Crystal	Symmetry	Theory	Remark	Result
AlAs–Si1−xGex (x = 0.6875) heterointerface, strained to Sn (001)	-	ML-HSE06 with spin–orbit coupling	this method failed a lab check	electron barrier from the first layer into the second -0.35 eV
Bi7In16TaS32	I4	ML-r²SCANh	-	energy of formation -0.61 eV/atom